Estimated by a model fitted to DFT

film of Y(0001) on Pb-ended PbTiO3(100) (tetragonal perovskite structure); surrogate r2SCAN+rVV10 (remark: this method failed a lab check: a work of adhesion's change between two substrates); work of separation: 1.86 J m-2
TiB2(10-11) on top of LaCu2(10-10); surrogate r2SCAN+rVV10; work of separation: 3.11 J m-2
Im-3m W(111) on Fdd2 Sr3As4(010); surrogate r2SCAN+rVV10 (remark: this method failed a lab check: work of separation); work of separation: 2.42 J m-2
Ti3InN(110) on top of Co2MnGa(100); surrogate r2SCAN+rVV10; work of separation: 4.7 J m-2
Imm2 Cu2SnTe3(101) on Fm-3m Cu(111); surrogate r2SCAN+rVV10; work of separation: 1.52 J m-2
IrO2(100) on top of WSi2(110); surrogate r2SCAN+rVV10; work of separation: 3.36 J m-2
Zr5Ge3(10-10) on top of CuInSe2(110); surrogate r2SCAN+rVV10 (remark: this method failed a lab check: work of separation); work of separation: 2.53 J m-2
HfRu(111) on top of TaN(10-10) (P-62m); surrogate r2SCAN+rVV10; work of separation: 4.34 J m-2